These calculated values have been blurred a little, so none is exact.

For reference, the approximate r²SCAN relative energy ΔE at the substitutional Ge site in the third atomic layer of Si0.25Ge0.75 (main interface site taken as zero) for Ge on (001)-oriented Si0.25Ge0.75 with Pb occupying Ge or Si lattice sites at the interface (1.59×10¹⁴ cm⁻²) (remark: the alloy is an ordered stand-in) is 0.00 eV.
Going by approximate r²SCAN, the transfer energy from bulk Si to bulk Si0.75Ge0.25 for Te in place of Ge or Si at the interface of Si0.75Ge0.25 on Si(110) (1.19×10¹⁴ per cm²) (remark: the alloy is an ordered stand-in) should be about -0.1 eV.
At the approximate r²SCAN+rVV10 with HSE06 band edges level, the band offset VBM(MoSe2) − VBM(PtTeS) for the PtTeS/MoSe2 vdW heterojunction (remark: this method failed a lab check: barrier for holes) is 0.6 eV.
For reference, the approximate HSE E_b (positive if bound) for neutral pair from neutral constituents for the La_{Hf}–Sc_{Hf} complex in ordered Hf0.5Zr0.5O2 (Pc, modeled as an ordered alloy) (remark: the host may rearrange around La_Hf–Sc_Hf(0)) is 1.0 eV.
The (2+/0) thermodynamic transition level above the valence band edge for the P_{C}–P_{Si} complex in 4H-SiC, according to approximate r²SCAN, is 1.59 eV.
In approximate r²SCAN, the (0/-) thermodynamic transition level above the valence band edge associated with the Ti_{Al}–H_{i} complex in α-Al2O3 (R-3c) is about 5.57 eV.
Note on CaI2 on PtS2 (remark: this method failed a lab check: barrier for holes): band offset VBM(PtS2) − VBM(CaI2) with approximate r²SCAN+rVV10 with HSE06 band edges is 0.1 eV.
Method: approximate r²SCAN; property: energy at the Ge site in bulk Si0.5Ge0.5 relative to the main interface site; structure: Mg substituting for Ge or Si at the Si0.5Ge0.5/Si(110) heterointerface (1.19×10¹⁴ cm⁻²) (remark: another sort of site lies lower; the alloy is an ordered stand-in); value: about 0.00 eV.
This section concerns Zn substituting for Ge or Si at the Si0.75Ge0.25/Si(110) heterointerface (1.19×10¹⁴ cm⁻²) (remark: the alloy is an ordered stand-in), whose interfacial segregation energy (Si bulk reference) in approximate r²SCAN is -0.25 eV.
Our approximate HSE estimate of the E_b (positive if bound) for neutral pair from neutral constituents for the C_{O}–Ta_{Hf} complex in o-HfO2 (Pca2_1) is 2.22 eV.
In the case of the Mo0.75W0.25Te2/PtSTe vdW heterojunction (remark: this method failed a lab check: barrier for holes), the band offset VBM(PtSTe) − VBM(Mo0.75W0.25Te2) from approximate r²SCAN+rVV10 with HSE06 band edges is about 0.0 eV.
